Learned estimates of DFT results for real and hypothetical materials (not simulated directly).

Calculations on a film of CaO(100) on rhombohedral Ga2O3(10-11) with ML-r2SCAN+rVV10 with HSE06 band edges yield a valence band step from Ga2O3 to CaO of 1.58 eV.
Calculations on Se on the Cd site (Se_{Cd}) in MgCd3Se4 in P-43m with ML-DFT-HSE06 (remark: further charges may be stable) yield a transition level ε(0/+) measured from the VBM of 0.63 eV.
Calculations on a film of RbF(100) on InGaAs2(100) [zincblende (110)] with ML-r2SCAN+rVV10 with HSE06 band edges yield a valence band step from InGaAs2 to RbF of -4.29 eV.
With ML-r2SCAN with hybrid band edges, we obtain for a monolayer MoS2 channel with an a-Si0.8Tm0.2O1.9 dielectric (remark: a learned potential made the glass; this method failed a lab check; 4f levels left out) a CBO (Si0.8Tm0.2O1.9 relative to MoS2) of 2.85 eV.